Machine-learning estimates, not calculations

hexagonal Ta2AlC (0001) on top of CsCl-type HoHg (110)
functional: ML-predicted r2SCAN+rVV10
work of separation per unit area: 3.3 J/m²

Pm-3n Nb3Ge(110) on Im-3m Ra(110)
functional: ML-predicted r2SCAN+rVV10
work of separation per unit area: 1.79 J/m²

P63/mmc TiSe(10-10) on I41/amd ScVO4(101)
functional: ML-predicted r2SCAN+rVV10
remark: this method failed a lab check: work of separation
work of separation per unit area: 0.63 J/m²

I4/m Nb4N5(001) on I41md NbAs(001)
functional: ML-predicted r2SCAN+rVV10
work of separation per unit area: 3.94 J/m²

trigonal AgScSe2 (10-10) on top of trigonal Nd2O2Se (0001)
functional: ML-predicted r2SCAN+rVV10
work of separation per unit area: 1.25 J/m²

orthorhombic TiSi (210) on top of hexagonal WC (11-20)
functional: ML-predicted r2SCAN+rVV10
work of separation per unit area: 4.03 J/m²

hexagonal K3P (10-10) on top of half-Heusler VFeSb (110)
functional: ML-predicted r2SCAN+rVV10
work of separation per unit area: 1.02 J/m²

F-43m BP(100) on F-43m CdTe(100)
functional: ML-predicted r2SCAN+rVV10
work of separation per unit area: 1.58 J/m²

tetragonal CoPt (100) on top of tetragonal V8N (100)
functional: ML-predicted r2SCAN+rVV10
work of separation per unit area: 5.37 J/m²

cubic BaNbO3 (100) on top of L-Mg2NF (001)
functional: ML-predicted r2SCAN+rVV10
remark: this method failed a lab check: work of separation
work of separation per unit area: 3.08 J/m²

cubic Ca (110) on top of bcc W (111)
functional: ML-predicted r2SCAN+rVV10
work of separation per unit area: 2.41 J/m²

Fm-3m ZrN(100) on Pm-3m TmTl(111)
functional: ML-predicted r2SCAN+rVV10
work of separation per unit area: 1.71 J/m²

hexagonal Mg (10-11) on top of half-Heusler YNiSb (110)
functional: ML-predicted r2SCAN+rVV10
remark: this method failed a lab check: work of separation
work of separation per unit area: 1.5 J/m²

hexagonal Mg (0001) on top of CsCl-type LiTl (100)
functional: ML-predicted r2SCAN+rVV10
work of separation per unit area: 1.14 J/m²

cubic HfB12 (111) on top of fcc Ag (111)
functional: ML-predicted r2SCAN+rVV10
work of separation per unit area: 2.36 J/m²

Fm-3m HfB12(100) on Cmcm YGe(001)
functional: ML-predicted r2SCAN+rVV10
work of separation per unit area: 2.53 J/m²

orthorhombic PdSi (101) on top of γ′-Cu3Al (001)
functional: ML-predicted r2SCAN+rVV10
work of separation per unit area: 2.9 J/m²

R3m NiS(10-11) on Im-3m Nb(100)
functional: ML-predicted r2SCAN+rVV10
work of separation per unit area: 4.55 J/m²

hexagonal MoC (10-10) on top of tetragonal MoSi2 (101)
functional: ML-predicted r2SCAN+rVV10
work of separation per unit area: 3.96 J/m²

P6/mmm MgB2(10-10) on Pm-3m NdB6(111)
functional: ML-predicted r2SCAN+rVV10
work of separation per unit area: 2.62 J/m²

Co (0001)–SrHfO3 (001) (orthorhombic perovskite structure) interface
functional: ML-predicted r2SCAN+rVV10
remark: this method failed a lab check: a work of adhesion's change between two substrates
interface separation energy: 1.55 J/m²

orthorhombic KO (110) on top of trigonal MgO2H2 (0001)
functional: ML-predicted r2SCAN+rVV10
work of separation per unit area: 0.51 J/m²

C15 MgCu2 (111) on top of rhombohedral RbNdSe2 (10-14)
functional: ML-predicted r2SCAN+rVV10
remark: this method failed a lab check: work of separation
work of separation per unit area: 1.02 J/m²

cubic C (111) on top of zinc-blende AlSb (110)
functional: ML-predicted r2SCAN+rVV10
work of separation per unit area: 3.01 J/m²

Fm-3m Th(110) on Fm-3m Fe3Al(111)
functional: ML-predicted r2SCAN+rVV10
work of separation per unit area: 3.29 J/m²

orthorhombic BaTiO3 (010) on top of cubic SrF2 (110)
functional: ML-predicted r2SCAN+rVV10
work of separation per unit area: 0.91 J/m²

P6/mmm ScB2(11-20) on P4/nmm CaHCl(001)
functional: ML-predicted r2SCAN+rVV10
remark: this method failed a lab check: work of separation
work of separation per unit area: 0.42 J/m²

cubic AuZn (110) on top of cubic YN (100)
functional: ML-predicted r2SCAN+rVV10
remark: this method failed a lab check: work of separation
work of separation per unit area: 1.41 J/m²

rhombohedral PdCoO2 (01-15) on top of hexagonal WS2 (0001)
functional: ML-predicted r2SCAN+rVV10
remark: this method failed a lab check: work of separation
work of separation per unit area: 1.03 J/m²

tetragonal Mn2Au (001) on top of trirutile MgSb2O6 (001)
functional: ML-predicted r2SCAN+rVV10
remark: this method failed a lab check: work of separation
work of separation per unit area: 4.03 J/m²

tetragonal MoSi2 (001) on top of cubic BaF2 (110)
functional: ML-predicted r2SCAN+rVV10
remark: this method failed a lab check: work of separation
work of separation per unit area: 0.7 J/m²

α-Pt2Si (100) on top of rock-salt NdSb (100)
functional: ML-predicted r2SCAN+rVV10
work of separation per unit area: 1.89 J/m²